Estimated by a model fitted to DFT

Pd(111)–BaSO$_{4}$(100) (baryte structure) interface / ML-predicted r²SCAN+rVV10 (remark: this method failed a lab check: a work of adhesion's change between two substrates) / work of separation W$_{sep}$ 0.59 J/m2
6H SiC(0001)B on MgSiAs$_{2}$(100) / ML-predicted r²SCAN+rVV10 / work of separation W$_{sep}$ 2.6 J/m2
Nb$_{4}$O$_{5}$(201) on SrZnO$_{2}$(100) / ML-predicted r²SCAN+rVV10 (remark: this method failed a lab check: work of separation) / work of separation W$_{sep}$ 1.39 J/m2
AlInP$_{2}$(112) [zincblende (110)] on MoO$_{3}$(100) / ML-predicted r²SCAN+rVV10 / work of separation W$_{sep}$ 0.56 J/m2
Ni$_{3}$B(011) on cubic ZnS(100) / ML-predicted r²SCAN+rVV10 (remark: this method failed a lab check: work of separation) / work of separation W$_{sep}$ 2.19 J/m2
TaB$_{2}$(10-11) on Ba$_{2}$ZnBi$_{2}$(011) / ML-predicted r²SCAN+rVV10 (remark: this method failed a lab check: work of separation) / work of separation W$_{sep}$ 1.33 J/m2
P63/mmc Cd(10-11) on Pm-3n W(111) / ML-predicted r²SCAN+rVV10 / work of separation W$_{sep}$ 3.18 J/m2
Pnma SrCaGe(100) on Fddd RuGa2(010) / ML-predicted r²SCAN+rVV10 / work of separation W$_{sep}$ 1.7 J/m2
CuAu(101) on Mo$_{2}$N(001) / ML-predicted r²SCAN+rVV10 / work of separation W$_{sep}$ 2.81 J/m2
NdCd(111) on HfN(100) / ML-predicted r²SCAN+rVV10 / work of separation W$_{sep}$ 1.7 J/m2
ScGe$_{2}$(010) on Ni(111) / ML-predicted r²SCAN+rVV10 / work of separation W$_{sep}$ 3.7 J/m2
Al(111)–Mo$_{2}$C(101) (ζ-Fe2N structure) interface / ML-predicted r²SCAN+rVV10 (remark: this method has passed no lab check, and failed one on pairs that react) / work of separation W$_{sep}$ 3.43 J/m2
Cmcm NiB(111) on Immm CsO(010) / ML-predicted r²SCAN+rVV10 (remark: this method failed a lab check: work of separation) / work of separation W$_{sep}$ 0.69 J/m2
R-3m PdCoO2(01-12) on Pm-3m Ti3AlN(110) / ML-predicted r²SCAN+rVV10 / work of separation W$_{sep}$ 4.36 J/m2
PtTe(0001) on Nb$_{3}$Pt(110) / ML-predicted r²SCAN+rVV10 / work of separation W$_{sep}$ 2.33 J/m2
TiIr$_{3}$(100) on Ti$_{2}$C(100) / ML-predicted r²SCAN+rVV10 / work of separation W$_{sep}$ 4.96 J/m2
SrN$_{2}$O$_{6}$(100) on Na$_{2}$HgO$_{2}$(001) / ML-predicted r²SCAN+rVV10 / work of separation W$_{sep}$ 0.27 J/m2
Pm-3m ScRh3(100) on I41/a BaWO4(001) / ML-predicted r²SCAN+rVV10 (remark: this method failed a lab check: work of separation) / work of separation W$_{sep}$ 1.45 J/m2
Ti(0001)–Si$_{3}$N$_{4}$(0001) (α-silicon nitride structure) interface / ML-predicted r²SCAN+rVV10 (remark: this method failed its lab check) / work of separation W$_{sep}$ 4.13 J/m2
fcc Co(100) on Mo$_{3}$Al$_{2}$C(100) / ML-predicted r²SCAN+rVV10 / work of separation W$_{sep}$ 4.52 J/m2
Nb$_{3}$Ge(100) on TiGa$_{3}$(112) / ML-predicted r²SCAN+rVV10 / work of separation W$_{sep}$ 3.43 J/m2
Te(10-10) on ferroelectric orthorhombic ZrO$_{2}$(100) / ML-predicted r²SCAN+rVV10 / work of separation W$_{sep}$ 0.34 J/m2
P6/mmm NbB2(10-11) on Fm-3m Co(111) / ML-predicted r²SCAN+rVV10 / work of separation W$_{sep}$ 4.3 J/m2
Pt(111)–GeO$_{2}$(100) (rutile structure) interface / ML-predicted r²SCAN+rVV10 (remark: this method failed a lab check: a work of adhesion's change between two substrates) / work of separation W$_{sep}$ 0.51 J/m2
Zr$_{2}$Ni(110) on ZrB$_{2}$(10-11) / ML-predicted r²SCAN+rVV10 / work of separation W$_{sep}$ 4.02 J/m2
Co(0001) on Sn-ended Ti2SnC(0001) (211 MAX structure) / ML-predicted r²SCAN+rVV10 (remark: this method has passed no lab check, and failed one on pairs that react) / work of separation W$_{sep}$ 3.13 J/m2
Pm-3m ScAl3(111) on P63/mmc Cd(0001) / ML-predicted r²SCAN+rVV10 / work of separation W$_{sep}$ 1.56 J/m2
Ni(100) on Bi$_{2}$Ru$_{2}$O$_{7}$(110) / ML-predicted r²SCAN+rVV10 / work of separation W$_{sep}$ 2.58 J/m2
Im-3m Nb(100) on I4/mcm Ta5Si3(211) / ML-predicted r²SCAN+rVV10 / work of separation W$_{sep}$ 4.45 J/m2
Si(110) on K$_{3}$OI(100) / ML-predicted r²SCAN+rVV10 / work of separation W$_{sep}$ 1.73 J/m2
NiAs(10-11) on CaH$_{2}$(001) / ML-predicted r²SCAN+rVV10 (remark: this method failed a lab check: work of separation) / work of separation W$_{sep}$ 1.72 J/m2
GeS(100) on Rb$_{2}$P$_{3}$(001) / ML-predicted r²SCAN+rVV10 / work of separation W$_{sep}$ 0.33 J/m2